Properties predicted by machine learning for materials that may not exist (not simulated directly):

1. amorphous Ge17Si33Ga8Te42: ML-r2SCAN+rVV10 (remark: a learned potential made the glass) formation energy 0.04 eV/atom